Machine-learning estimates, not calculations

LiTaO3 in R3c, In migration by the interstitial mechanism, rhombohedral, charge +1 / ML-predicted r2SCAN / long-range migration barrier 1.18 eV
SiC, Si-site Ti with an adjacent Si vacancy carrying total charge -2, 3C / surrogate r2SCAN / activation energy for migration 3.95 eV